Estimated by a model fitted to DFT

- YGe (111) (Cmcm)/Zr2InN (0001) (P63/mmc) stack: ML-estimated r2SCAN+rVV10 interface separation energy 2.94 J m-2
- TiC (100) (Fm-3m)/KSnAs (10-10) (P63mc) stack: ML-estimated r2SCAN+rVV10 (remark: this method failed a lab check: work of separation) interface separation energy 0.79 J m-2
- NbSi2 (10-10) (P6222)/TlBr (110) (Pm-3m) stack: ML-estimated r2SCAN+rVV10 (remark: this method failed a lab check: work of separation) interface separation energy 1.21 J m-2
- Sn(100) on W5Si3(101) (W5Si3 structure): ML-estimated r2SCAN+rVV10 (remark: this method has passed no lab check, and failed one on pairs that react) work of interfacial separation per unit area 2.12 J m-2